Learned estimates of DFT results for known or invented materials

Formula  Space group  Method  Remark  Largest spin magnetic moment in an atom-centered sphere [μ_B]
Nb8V2AgSb4 (niobium vanadium silver antimonide)  #35  ML-r2SCAN  -  1.07
MgCrNiSe3 (magnesium chromium nickel selenide)  #26  ML-r2SCAN  -  3.08
Zn3Ni2Mo6O16  P-1  ML-r2SCAN+U  -  1.72
Ce2Al9Ga6FeAg2  #149  ML-r2SCAN  -  1.42
Sr3NiNb2O9 (strontium nickel niobium oxide)  #164  ML-r2SCAN+U  -  1.70
SrCu2F6 (strontium copper fluoride)  #12  ML-r2SCAN+U  -  0.79
intermetallic MnIrRh4  #123  ML-r2SCAN  -  3.59
La9Mn12Ge14Ir3  #72  ML-r2SCAN  -  3.78
TbCoRuGe (terbium cobalt ruthenium germanide)  #216  ML-r2SCAN  4f moments left out  0.98
HfCo6O6 (hafnium cobalt oxide)  #191  ML-r2SCAN  -  2.23
U3Mn12B14Mo4  #142  ML-r2SCAN  -  2.54
intermetallic MnCoIrZn  #216  ML-r2SCAN  -  3.32
La3CoSi2 (lanthanum cobalt silicide)  #62  ML-r2SCAN  -  1.10
EuCaSi4N7  #186  ML-r2SCAN  -  6.11
Mg2MnGa3  Cmmm  ML-r2SCAN  -  3.43
MnFe5Sb2P8O40  #15  ML-r2SCAN+U  -  4.02
La21Ir8C12Sb7  #225  ML-r2SCAN  -  0.14
La6Y4Ta6Ge20Mo9  #8  ML-r2SCAN  -  0.35
Cu2Nb2O7 (copper niobium oxide)  #2  ML-r2SCAN+U  -  0.72
MoCrP3 (molybdenum chromium phosphide)  #12  ML-r2SCAN  -  1.96
intermetallic Co4Ni8CuZn3  #221  ML-r2SCAN  -  2.07
Gd3Lu3Sc2Br8O8  P1  ML-r2SCAN+rVV10  -  6.98
Sc9CrCoAs5NO6  #10  ML-r2SCAN+rVV10  -  2.84
MgCoO2 (magnesium cobalt oxide)  #152  ML-r2SCAN+U  -  2.46